Throughout this document, values are a machine-learned model's estimates of what the named functional would produce, not calculations or measurements. Some random noise has been added.

For a pair of adjacent defects in diamond comprising an extra N atom between lattice sites and Ag substituting for C (remark: all defects neutral), the defect-defect binding energy expected from ML-estimated HSE06 is about 2.4 eV.
According to ML-estimated HSE06, the neutral complex binding energy for Pd at an interstitial site in the first coordination shell of the Cu interstitial in Si (Fd-3m) equals 0.70 eV.
Note that the ML-estimated r2SCAN relaxed interfacial work of separation for anti-rutile-type Ti2N(101) coated with Ag(111), with 0.47 ML of Cl at the boundary (remark: not checked against measurements) is 0.00 J/m2.
Q: What is the ML-estimated r2SCAN+rVV10 relaxed separation work for the Ag(111)/Mo5Si3(101) (W5Si3 structure) boundary decorated with Cl at an areal density of 11.5 nm^-2 (remark: this method has passed no lab check, and failed one on pairs that react)? A: 1.0 J/m2.
The entry for an interstitial Al atom in the first coordination shell of one C atom in place of a host Ge atom in Ge (Fd-3m) records the ML-estimated HSE06 binding energy (drop in energy from two distant neutral defects to one neutral pair) as 1.5 eV.
The table lists the ML-estimated HSE06 binding energy (separated minus paired, all defects neutral) for the first-neighbour pair formed by interstitial Zr and substitutional Sb in silicon as about 0.6 eV.
Property: binding energy (cost of moving the two defects far apart, all species neutral); system: substitutional Bi on the O site paired with the Cl_O substitutional defect at nearest-neighbour distance in anatase TiO2; ML-estimated HSE06 value: about 2.52 eV.
